## interface between Ni(111) and CaWO4(112) (scheelite structure)
ML-r2SCAN+rVV10 with HSE06 band edges results
Ec − EF at the interface: 1.4 eV

## interface between Ta(110) and In2O3(01−12) (corundum structure)
ML-r2SCAN+rVV10 with HSE06 band edges results
Ec − EF at the interface: -0.7 eV

## Pt(001) on BaF2(111) (fluorite structure)
ML-r2SCAN+rVV10 with HSE06 band edges results
Ec − EF at the interface: 4.5 eV

## V(110) on CaTiO3(001) (orthorhombic perovskite structure)
ML-r2SCAN+rVV10 with HSE06 band edges results
Ec − EF at the interface: 0.0 eV

## interface between Ta(110) and LiGaO2(100) (β-NaFeO2 structure)
ML-r2SCAN+rVV10 with HSE06 band edges results
Ec − EF at the interface: 0.9 eV

## interface between Ta(110) and Ga2O3(010) (β-gallia structure)
ML-r2SCAN+rVV10 with HSE06 band edges results
Ec − EF at the interface: 0.5 eV

## Ni(111) on MgSiN2(010) (β-NaFeO2 structure)
ML-r2SCAN+rVV10 with HSE06 band edges results
Ec − EF at the interface: 3.0 eV

## interface between Fe(110) and YOF(0001) (rhombohedral oxyfluoride structure)
ML-r2SCAN+rVV10 with HSE06 band edges results
Ec − EF at the interface: 2.7 eV